Surrogate-model predictions

polar orthorhombic HfO2, nearest-neighbor pair of a Cu atom at an interstitial site and Si substituting for Hf by ML-estimated HSE06 → binding energy with the Fermi level at the conduction band's bottom -0.6 eV
silicon, interstitial copper beside beryllium substituting for silicon by ML-HSE06 → charge-conserving binding energy for Be_Si(-2) + Cu_i(+1) → Be_Si–Cu_i(-1) 1.14 eV
wurtzite AlN, complex of a Be_Al substitution and a Fe atom occupying an Al site by estimated HSE06 (remark: shallow levels aren't counted) → E(+1/0) − E_VBM 0.27 eV
Ge-I, chlorine on the germanium site next to nickel substituting for germanium by ML-estimated HSE06 → binding energy (positive if they attract) (Cl_Ge(+1) + Ni_Ge(-2) → Cl_Ge–Ni_Ge(-1)) 1.59 eV